{"compound": "tetragonal K2HgSiS4", "space_group": "#121", "system": "S(Si)", "method": "ML-r2SCAN with HSE06 band edges", "remark": "further charges may be stable", "E_CBM - E(+1/0) [eV]": 1.93}
{"compound": "monoclinic Ag2Au3S3", "space_group": "#5", "method": "ML-r2SCAN+rVV10", "net magnetic moment μ [Bohr magnetons per atom]": 0.000}
{"compound": "tetragonal V2CoIr", "space_group": "#123", "method": "ML-r2SCAN meta-GGA", "minimum unscreened plasma frequency [eV]": 4.70}
{"compound": "tetragonal CoPtCu", "space_group": "#129", "method": "ML-r2SCAN meta-GGA", "optical absorption per unit volume of a small spherical particle in water between 700 and 1350 nm [μm²/μm³]": 3.20}
{"compound": "triclinic C15H13N3", "space_group": "#2", "method": "ML-r2SCAN+rVV10", "E_coh [eV atom⁻¹]": 5.15}
{"compound": "trigonal Cs2Zr(NH2)6", "space_group": "#147", "method": "ML-r2SCAN+rVV10", "phonon contribution to the Helmholtz free energy (T = 298 K) [meV/atom]": 173}
{"compound": "tetragonal Na4LiI5", "space_group": "#102", "method": "ML-HSE06 hybrid DFT", "predicted lowest direct bandgap including spin-orbit interaction [eV]": 4.43}
{"compound": "monoclinic HfZr2O6", "space_group": "#15", "method": "ML-r2SCAN meta-GGA", "position of the strongest infrared absorption band [cm^-1]": 374}